Estimates for ideal, clean interfaces

interface between Cu(111) and Al2SiO5(001) (andalusite type)
functional: ML-r²SCAN+rVV10
remark: this method failed a lab check: a work of adhesion's change between two substrates
work of separation: 0.79 J/m²

Pm-3n Nb3Te(110) deposited on Pm-3n Nb3Pt(110)
functional: ML-r²SCAN+rVV10
work of separation: 6.26 J/m²

P-6m2 MoC(10-10) deposited on I41/amd WB(001)
functional: ML-r²SCAN+rVV10
work of separation: 4.92 J/m²

P63/mmc Nd(0001) deposited on I4/m Nb5Se4(110)
functional: ML-r²SCAN+rVV10
work of separation: 1.94 J/m²

Fm-3m NaBr(100) deposited on I4/mmm Ba4Sb2O(001)
functional: ML-r²SCAN+rVV10
work of separation: 0.29 J/m²

I4/mmm Ba2HfS4(001) deposited on R-3m GaGeTe(0001)
functional: ML-r²SCAN+rVV10
work of separation: 0.28 J/m²

Fm-3m DyH2(111) deposited on P63/mmc Ti2GaN(0001)
functional: ML-r²SCAN+rVV10
work of separation: 2.51 J/m²

P4/mmm MnGa(001) deposited on P63/mmc Tl(10-10)
functional: ML-r²SCAN+rVV10
work of separation: 1.87 J/m²

I4/mcm TiSb2(110) deposited on Fm-3m Li2O(111)
functional: ML-r²SCAN+rVV10
remark: this method failed a lab check: work of separation
work of separation: 0.45 J/m²

P63/m Nb3S4(11-20) deposited on Pnma NiGe(001)
functional: ML-r²SCAN+rVV10
work of separation: 1.29 J/m²

P-31m Ta2N(0001) on R-3m TlBiTe2(0001)
functional: ML-r²SCAN+rVV10
remark: this method failed a lab check: work of separation
work of separation: 1.73 J/m²

Fd-3m LiGa(111) deposited on Fm-3m TaN(100)
functional: ML-r²SCAN+rVV10
work of separation: 1.44 J/m²

P6/mmm SrAg5(0001) deposited on Pm-3m SrMg(111)
functional: ML-r²SCAN+rVV10
work of separation: 1.87 J/m²

F-43m GaN(100) on R-3c LaAlO3(11-20)
functional: ML-r²SCAN+rVV10
work of separation: 2.93 J/m²

P4/mcc NbTe4(111) deposited on Fm-3m Pt(110)
functional: ML-r²SCAN+rVV10
work of separation: 2.74 J/m²

P63/mmc Sr(10-11) on I-42d ZnCN2(100)
functional: ML-r²SCAN+rVV10
remark: this method failed a lab check: work of separation
work of separation: 1.18 J/m²

I4/mcm Fe2B(101) on Im-3m Fe(110)
functional: ML-r²SCAN+rVV10
work of separation: 4.54 J/m²

P63/mcm Hf5Ge3(10-10) deposited on P4/nmm SrTiN2(001)
functional: ML-r²SCAN+rVV10
remark: this method failed a lab check: work of separation
work of separation: 1.97 J/m²

R32 Ni3Se2(10-11) on R-3m KNdS2(10-14)
functional: ML-r²SCAN+rVV10
remark: this method failed a lab check: work of separation
work of separation: 0.82 J/m²

interface between V(110) and NbN(110) (rock salt type)
functional: ML-r²SCAN+rVV10
remark: this method has passed no lab check, and failed one on pairs that react
work of separation: 4.69 J/m²

Pnma NdRhO3(011) deposited on Pnma Mg2SiO4(100)
functional: ML-r²SCAN+rVV10
work of separation: 2.06 J/m²

Cmcm HfSi2(021) deposited on R-3c GaF3(01-12)
functional: ML-r²SCAN+rVV10
remark: this method failed a lab check: work of separation
work of separation: 0.64 J/m²

P21212 Pd7Se4(010) deposited on Cmcm ZrSi2(010)
functional: ML-r²SCAN+rVV10
work of separation: 3.39 J/m²

Fd-3m ZrW2(110) deposited on P4/nmm WO3(001)
functional: ML-r²SCAN+rVV10
remark: this method failed a lab check: work of separation
work of separation: 2.58 J/m²

interface between Ti(0001) and CaCO3(10−14) (calcite type)
functional: ML-r²SCAN+rVV10
remark: this method failed a lab check: a work of adhesion's change between two substrates
work of separation: 1.15 J/m²

P-62m CaP(10-10) deposited on Fm-3m BaO(100)
functional: ML-r²SCAN+rVV10
work of separation: 0.82 J/m²

Cmme Pb2OClF(010) deposited on Pnma NdScO3(101)
functional: ML-r²SCAN+rVV10
work of separation: 0.88 J/m²

Fm-3m SnF3(110) on Pnma LaYO3(001)
functional: ML-r²SCAN+rVV10
work of separation: 1.17 J/m²

Sr(111) on HfO2(100) (polar orthorhombic hafnia structure)
functional: ML-r²SCAN+rVV10
remark: this method failed a lab check: a work of adhesion's change between two substrates
work of separation: 1.36 J/m²

Pm-3m TbMg(110) deposited on P63/m Nb3Te4(10-10)
functional: ML-r²SCAN+rVV10
work of separation: 1.88 J/m²

P63/mmc V2GaC(0001) deposited on P63/m Si3N4(10-10)
functional: ML-r²SCAN+rVV10
remark: this method failed a lab check: work of separation
work of separation: 4.14 J/m²

R-3m LaCuO2(11-20) deposited on P63/mmc GaS(0001)
functional: ML-r²SCAN+rVV10
work of separation: 0.35 J/m²